Sr-terminated SrSnO₃(010) (orthorhombic perovskite type) with a TiN(001) overlayer by ML-r2SCAN+rVV10 (remark: this method failed a lab check) => work of separation 0.91 J/m²
NaTaO₃(010) (orthorhombic perovskite type) with a RuAl(110) overlayer by ML-r2SCAN+rVV10 (remark: this method failed a lab check) => work of separation 0.69 J/m²
B-terminated AlB₂(0001) (aluminium diboride type) with a Mo(110) overlayer by ML-r2SCAN+rVV10 (remark: this method failed a lab check) => work of separation 5.22 J/m²
Zr-terminated CaZrO₃(010) (orthorhombic perovskite type) with a Ca(001) overlayer by ML-r2SCAN+rVV10 (remark: this method failed a lab check) => work of separation 1.44 J/m²
Al₂SiO₅(101) (andalusite type) with a Re(0001) overlayer by ML-r2SCAN+rVV10 (remark: this method failed a lab check) => work of separation 1.03 J/m²
TiSi₂(111) (C54 structure) with a Ni(001) overlayer by ML-r2SCAN+rVV10 (remark: this method failed a lab check) => work of separation 4.25 J/m²
BeO(10−10) (wurtzite type) with a Sc(0001) overlayer by ML-r2SCAN+rVV10 (remark: this method failed a lab check) => work of separation 1.25 J/m²
Al-terminated Ti₂AlC(0001) (211 MAX type) with an Ir(001) overlayer by ML-r2SCAN+rVV10 (remark: this method failed a lab check) => work of separation 5.48 J/m²